Values estimated by a neural network (not simulated directly):

[ML-DFT (r2SCAN)] BaGa2O4 [P63, #173] (remark: without LO-TO splitting): highest-frequency Γ mode without LO–TO splitting = 806 cm⁻¹
[ML-DFT (r2SCAN)] CdCr2Te6Th [P-31c, #163] (remark: without LO-TO splitting): highest-frequency Γ mode without LO–TO splitting = 221 cm⁻¹